Estimates, from a fitted model

Parameter used for Ag<sub>2</sub>In<sub>2</sub>SiS<sub>6</sub> — ML-estimated bandgap: 2.4 eV
Parameter used for Ba<sub>0.04</sub>In<sub>0.92</sub>Te<sub>0.08</sub>As<sub>0.96</sub> — ML-estimated bandgap: 0.54 eV
Parameter used for GdTlSe<sub>2</sub> — ML-estimated bandgap: 1.3 eV
Parameter used for Zn<sub>2.55</sub>Cd<sub>0.45</sub>Sb<sub>2</sub> — ML-estimated bandgap: 0.13 eV
Parameter used for Fe<sub>1.79</sub>Mg<sub>0.21</sub>AlO<sub>4</sub> — ML-estimated bandgap: 1.7 eV
Parameter used for GeO — ML-estimated bandgap: 2.1 eV
Parameter used for Al<sub>0.15</sub>Cu<sub>0.85</sub>O<sub>5.24</sub>Sr<sub>2</sub>Tl — ML-estimated bandgap: 2.1 eV
Parameter used for Nb<sub>2</sub>PdRh<sub>2</sub>O<sub>9</sub> — ML-estimated bandgap: 1.2 eV
Parameter used for In0.25Ga0.75AgSe2 — ML-estimated bandgap: 1.8 eV
Parameter used for S<sub>6</sub>SiZn<sub>4</sub> — ML-estimated bandgap: 3.7 eV
Parameter used for Rb<sub>0.8</sub>Cs<sub>0.2</sub>GeCl<sub>3</sub> — ML-estimated bandgap: 3.7 eV
Parameter used for Mn<sub>0.02</sub>Cd<sub>0.98</sub>Cr<sub>2</sub>O<sub>4</sub> — ML-estimated bandgap: 2.7 eV
Parameter used for Mg<sub>0.63</sub>Zn<sub>0.37</sub>O — ML-estimated bandgap: 4.8 eV
Parameter used for ZnCu2Sn0.52Ge0.48S4 — ML-estimated bandgap: 1.8 eV
Parameter used for CoSb<sub>2.5</sub>Si<sub>0.5</sub> — ML-estimated bandgap: 0.20 eV
Parameter used for NaZn<sub>2</sub>GaO<sub>4</sub> — ML-estimated bandgap: 3.7 eV